Values estimated by a neural network for possibly hypothetical materials (not calculations).

Formula; Symmetry; System; Theory; Remark; Result
Pd2V2O7; No. 5; -; ML-r2SCAN+U; -; conduction-band effective mass 2.13 m_0
In(101) contact to single-layer HfSe2; -; -; ML-r2SCAN+rVV10 with HSE06 band edges; this method failed a lab check; ΦBn 0.18 eV
GaAs0.9375P0.0625/In0.0625Al0.1875Ga0.75As on GaAs(001); -; -; ML-HSE06 + spin-orbit coupling; this method failed a lab check; valence band offset Ev(GaAs0.9375P0.0625) − Ev(In0.0625Al0.1875Ga0.75As) 0.06 eV
rhombohedral ZnPtF6(01-12) covered by hexagonal BeO(10-10); -; -; ML-r2SCAN+rVV10 with HSE06 band edges; -; valence band offset Ev(BeO) − Ev(ZnPtF6) 0.79 eV
EuZn2Ge2; No. 139; neutral Ge monovacancy, germanium-rich environment; ML-r2SCAN; -; ΔEf 0.89 eV
Sr2Mn3O9; Cc; (110) surface; ML-r2SCAN+U+rVV10; -; surface energy 0.93 J/m2
YZr2CN2; P4/nmm; -; ML-r2SCAN; -; ħω_p 5.16 eV
P63/mmc ZrNi3(10-11) on P-3m1 CaCd2P2(0001); -; -; ML-r2SCAN+rVV10 with HSE06 band edges; this method failed a lab check; ΦBn 0.69 eV
Tl2SrTa2O7; No. 139; -; ML-r2SCAN; -; conduction-band effective mass 0.47 m_0
CsAuCl4; No. 15; at T = 300 K; ML-r2SCAN+rVV10; -; lattice contribution to thermal conductivity in the isotopically pure limit 0.44 W m-1 K-1
Re; No. 194; dilute solid solution of silicon; ML-r2SCAN; -; heat of solution ΔH_sol from the pure element 0.02 eV
GaSb0.375P0.625/Al0.5Ga0.5As0.4375Sb0.5625 heterostructure, coherently strained to (001)-oriented InP; -; -; ML-HSE06 + spin-orbit coupling; this method failed a lab check; conduction band offset Ec(Al0.5Ga0.5As0.4375Sb0.5625) − Ec(GaP0.625Sb0.375) 0.37 eV